Surrogate-model predictions

compound	functional	W_sep [J/m²]
P-3m1 Ta2C(0001) on top of R-3m As(0001)	ML-estimated r2SCAN+rVV10	2.4
P63/mmc V2AlC(0001) on top of R-3m PtCoO2(0001)	ML-estimated r2SCAN+rVV10	8.42
Fd-3m SrPd2(111) on top of I4/mmm TiGa3(101)	ML-estimated r2SCAN+rVV10	2.25
I4/mcm V5Si3(100) on top of Pnnm NiSb2(101)	ML-estimated r2SCAN+rVV10	3.06